Estimates, from a fitted model

Columns: ML-estimated Hill shear modulus [GPa]; ML-estimated average atomic volume [Å³]
W0.75Mo0.25C1.007 (P-6m2): 290 10.34
In0.2Ga0.69As0.31P0.8: 43 21.9
Ni3Au2: 53 13.33
Zr2SiN2O3: 80 12.27